Machine-learning estimates, not calculations

SrO(100) on a CuAlS₂(110) substrate by ML-r2SCAN+rVV10 -> work per unit area to separate the interface into two free surfaces 0.95 J/m2
Au(001) on MoC(10−11) (tungsten carbide structure) by ML-r2SCAN+rVV10 (remark: this method has passed no lab check, and failed one on pairs that react) -> reversible work per unit area to separate the interface into two free surfaces 2.87 J/m2
body-centered cubic W(110) on a RuO₂(100) substrate by ML-r2SCAN+rVV10 -> work per unit area to separate the interface into two free surfaces 4.91 J/m2
NiSi₂(111) on a LiZnN(100) substrate by ML-r2SCAN+rVV10 (remark: this method failed a lab check: work of separation) -> work per unit area to separate the interface into two free surfaces 1.15 J/m2
R-3 Ba2BiSbO6(11-20) on Fm-3m PbS(110) by ML-r2SCAN+rVV10 -> work per unit area to separate the interface into two free surfaces 0.6 J/m2
TiSe₂(0001) on an Ag₂O₃(010) substrate by ML-r2SCAN+rVV10 (remark: this method failed a lab check: work of separation) -> work per unit area to separate the interface into two free surfaces 0.79 J/m2
MgAg(100) on a Cu₂CdGeSe₄(001) substrate by ML-r2SCAN+rVV10 (remark: this method failed a lab check: work of separation) -> work per unit area to separate the interface into two free surfaces 1.37 J/m2
ScAl₃(110) on an IrF₃(10-14) substrate by ML-r2SCAN+rVV10 (remark: this method failed a lab check: work of separation) -> work per unit area to separate the interface into two free surfaces 4.25 J/m2
Pnma ScAlO3(110) on Pnma SrCaGe(100) by ML-r2SCAN+rVV10 -> work per unit area to separate the interface into two free surfaces 1.6 J/m2
BaMoO₃(100) on a Ni₂B(101) substrate by ML-r2SCAN+rVV10 -> work per unit area to separate the interface into two free surfaces 2.29 J/m2
Hf₃Te₂(001) on an Ir(110) substrate by ML-r2SCAN+rVV10 -> work per unit area to separate the interface into two free surfaces 1.77 J/m2
SrO₂(001) on a CaHCl(001) substrate by ML-r2SCAN+rVV10 -> work per unit area to separate the interface into two free surfaces 0.25 J/m2
PdCu₃(100) on a Nb₅B₆(010) substrate by ML-r2SCAN+rVV10 -> work per unit area to separate the interface into two free surfaces 3.99 J/m2
BaAg₅(10-10) on a PrSF(001) substrate by ML-r2SCAN+rVV10 (remark: this method failed a lab check: work of separation) -> work per unit area to separate the interface into two free surfaces 0.97 J/m2
LuPd(100) on a ZrSi₂(001) substrate by ML-r2SCAN+rVV10 -> work per unit area to separate the interface into two free surfaces 3.01 J/m2
Ti₃Ge(110) on a Pt₂B(0001) substrate by ML-r2SCAN+rVV10 -> work per unit area to separate the interface into two free surfaces 4.28 J/m2
TaN-terminated TaN(10−11) (tungsten carbide structure)/Ir(001) interface by ML-r2SCAN+rVV10 (remark: this method has passed no lab check, and failed one on pairs that react) -> reversible work per unit area to separate the interface into two free surfaces 4.65 J/m2
Sb₂Te₃(0001) on a Sc₂S₃(001) substrate by ML-r2SCAN+rVV10 -> work per unit area to separate the interface into two free surfaces 0.38 J/m2
PtGeSe(100) on an InP(100) substrate by ML-r2SCAN+rVV10 -> work per unit area to separate the interface into two free surfaces 1.78 J/m2
Yb(100) on a ScSb(100) substrate by ML-r2SCAN+rVV10 -> work per unit area to separate the interface into two free surfaces 1.47 J/m2
Cmcm YGe(010) on Pm-3m Ba3SnO(111) by ML-r2SCAN+rVV10 -> work per unit area to separate the interface into two free surfaces 1.38 J/m2
Ti₅Se₄(110) on an AgScO₂(0001) substrate by ML-r2SCAN+rVV10 (remark: this method failed a lab check: work of separation) -> work per unit area to separate the interface into two free surfaces 1.08 J/m2
TaN(10-10) [P-6m2] on a SrAgP(10-12) substrate by ML-r2SCAN+rVV10 (remark: this method failed a lab check: work of separation) -> work per unit area to separate the interface into two free surfaces 1.27 J/m2
Cmcm Nb2B3(010) on Cmcm Pd3S(001) by ML-r2SCAN+rVV10 -> work per unit area to separate the interface into two free surfaces 3.98 J/m2
VRh₃(100) on an Au(110) substrate by ML-r2SCAN+rVV10 -> work per unit area to separate the interface into two free surfaces 3.65 J/m2
Y₄C₅(010) on a Nb(100) substrate by ML-r2SCAN+rVV10 -> work per unit area to separate the interface into two free surfaces 3.77 J/m2
Fm-3m Rh(111) on P-62m CaAgAs(10-10) by ML-r2SCAN+rVV10 (remark: this method failed a lab check: work of separation) -> work per unit area to separate the interface into two free surfaces 2.89 J/m2
Fm-3m NaF(100) on Cmc21 Ag5SbS4(010) by ML-r2SCAN+rVV10 -> work per unit area to separate the interface into two free surfaces 0.21 J/m2
LaOF(101) on a Li₃P(0001) substrate by ML-r2SCAN+rVV10 -> work per unit area to separate the interface into two free surfaces 1.27 J/m2
Pt₃Ge(101) on a NbGe₂(0001) substrate by ML-r2SCAN+rVV10 -> work per unit area to separate the interface into two free surfaces 3.4 J/m2
Tm(10-10) on a LiZn(110) substrate by ML-r2SCAN+rVV10 -> work per unit area to separate the interface into two free surfaces 1.94 J/m2
NdPt₂(100) on a ZnO(10-10) substrate by ML-r2SCAN+rVV10 (remark: this method failed a lab check: work of separation) -> work per unit area to separate the interface into two free surfaces 2.43 J/m2